Surrogate-model predictions

{"compound": "c-In2O3", "system": "nearest-neighbour pair of interstitial H and S at a site normally held by O", "method": "ML-HSE06", "charge-neutral pair binding energy [eV]": 0.15}
{"compound": "cubic Sc2O3", "space_group": "Ia-3", "system": "C on Sc's site next to interstitial Co", "method": "ML-estimated HSE06", "energy gain upon C_Sc(-1) + Co_i(+1) → C_Sc–Co_i(0) [eV]": 2.38}
{"compound": "monoclinic ZrO2", "system": "Cl at an interstitial site and the In-on-Zr substitution on neighbouring sites", "method": "estimated HSE06", "binding energy (positive if they attract) (In_Zr(-1) + Cl_i(0) → In_Zr–Cl_i(-1)) [eV]": 0.38}
{"compound": "wurtzite AlN", "space_group": "P63mc", "system": "S_N-Ni_i complex", "method": "ML-estimated HSE06", "remark": "shallow levels aren't counted", "+2/+1 thermodynamic level below the CBM [eV]": 3.76}